These calculated values have been blurred a little, so none is exact

approximate HSE06 predicts that Cl on O's site next to N on O's site in monoclinic ZrO2 in P21/c (remark: the host may rearrange around Cl_O–N_O(+2)) has a transition level (+2/0) below Ec of 2.68 eV.